Surrogate-model predictions

{"formula": "α-Al2O3", "sg": "R-3c", "case": "nearest-neighbor C_O–B_Al pair", "xc": "ML-estimated hybrid DFT (HSE06)", "pairing energy (B_Al^× + C_O^× -> (B_Al–C_O)^×, positive if bound) [eV]": 1.29}
{"formula": "ZrO2", "sg": "P21/c", "case": "Co migration by the interstitial mechanism, monoclinic, charge 0", "xc": "ML-estimated hybrid DFT (HSE06)", "migration barrier [eV]": 2.01}
{"formula": "4H-SiC", "sg": "P63mc", "case": "nearest-neighbor Va_C–Au_Si pair", "xc": "surrogate hybrid DFT (HSE06)", "pairing energy (neutral defects, positive if bound) [eV]": 4.77}
{"formula": "monoclinic HfO2", "sg": "P21/c", "case": "interstitial Cu next to interstitial K", "xc": "ML-estimated hybrid DFT (HSE06)", "remark": "shallow levels aren't counted", "trap level E_t − E_v (+3/+4) [eV]": 0.44}
{"formula": "zinc-blende GaAs", "sg": "F-43m", "case": "nearest-neighbor Ni_Ga–Be_Ga pair", "xc": "ML-estimated hybrid DFT (HSE06)", "pairing energy (Be_Ga′ + Ni_Ga′ -> (Be_Ga–Ni_Ga)′′, positive if bound) [eV]": -0.29}
{"formula": "wurtzite AlN", "sg": "P63mc", "case": "nearest-neighbor Mn_Al–Ca_Al pair", "xc": "surrogate hybrid DFT (HSE06)", "remark": "shallow levels aren't counted", "trap level E_t − E_v (+1/+2) [eV]": 0.1}
{"formula": "monoclinic Ga2O3", "case": "nearest-neighbor La_Ga–Hf_Ga pair", "xc": "estimated hybrid DFT (HSE06)", "remark": "shallow levels aren't counted", "trap level E_t − E_v (+1/+2) [eV]": 0.32}
{"formula": "wurtzite GaN", "case": "nearest-neighbor Cl_i–P_N pair", "xc": "ML-estimated hybrid DFT (HSE06)", "pairing energy (P_N^× + Cl_i^× -> (P_N–Cl_i)^×, positive if bound) [eV]": 0.26}
{"formula": "bixbyite In2O3", "sg": "Ia-3", "case": "La on In's site next to interstitial F", "xc": "ML-hybrid DFT (HSE06)", "remark": "shallow levels aren't counted", "trap level E_t − E_v (-1/0) [eV]": 0.99}
{"formula": "alpha-quartz SiO2", "sg": "P3221", "case": "pair made of an interstitial vanadium atom and cadmium at the silicon position", "xc": "estimated hybrid DFT (HSE06)", "pairing energy (neutral defects, positive if bound) [eV]": 7.84}
{"formula": "hexagonal La2O3", "case": "nearest-neighbor Ti_La–C_La pair", "xc": "estimated hybrid DFT (HSE06)", "remark": "shallow levels aren't counted", "trap depth E_c − E_t (-2/0) [eV]": 1.33}
{"formula": "bixbyite Sc2O3", "case": "nearest-neighbor Mn_Sc–Be_Sc pair", "xc": "estimated hybrid DFT (HSE06)", "pairing energy (Be_Sc′ + Mn_Sc^× -> (Be_Sc–Mn_Sc)′, positive if bound) [eV]": 0.35}
{"formula": "wurtzite ZnO", "sg": "P63mc", "case": "F on O's site next to interstitial Fe", "xc": "ML-estimated hybrid DFT (HSE06)", "remark": "shallow levels aren't counted", "trap level E_t − E_v (+1/+2) [eV]": 1.87}